Estimated by a model fitted to DFT

Compound	Case	Theory	Remark	Result
monoclinic HfO2	Cu on the Hf site next to a Mn_i interstitial	estimated HSE06	-	fixed-charge binding energy (q = -1) 2.61 eV
4H-SiC	B_Si-N_Si complex	estimated HSE06	shallow levels aren't counted	transition level above valence band (0/-1) 2.42 eV